GeHfSnZr in P6₃mc, No. 186; ML-r²SCAN; predicted band gap 0.0 eV
SSe₁₅V₁₆ in Fmm2, No. 42; ML-r²SCAN; predicted band gap 1.0 eV
AgCuSi₂Sr in R3m, No. 160; ML-r²SCAN; predicted band gap 0.0 eV
Ca₄O₁₂PdTi₃ in P1̄, No. 2; ML-r²SCAN; predicted band gap 1.5 eV
MnAl7NiO9F7 in R3; ML-r2SCAN+U; predicted band gap 3.7 eV
CaSe₈Zr₄ in R3̄m, No. 166; ML-r2SCAN+rVV10; predicted band gap 0.0 eV
AuMg₂Pd₅ in Pbam, No. 55; ML-r²SCAN; predicted band gap 0.0 eV
Al₂As₂Ca in R3̄m, No. 166; ML-r2SCANh; predicted band gap 0.8 eV
Ge₄Rh₃Y₂ in Ibam, No. 72; ML-r²SCAN; predicted band gap 0.0 eV
LaPdScSr in P6₃/mmc, No. 194; ML-r²SCAN; predicted band gap 0.0 eV
FInNb₄O₅ in P4/mmm, No. 123; ML-r²SCAN; predicted band gap 0.0 eV
AsLa₄Se₂Si in P2/m, No. 10; ML-r2SCAN+rVV10; predicted band gap 0.0 eV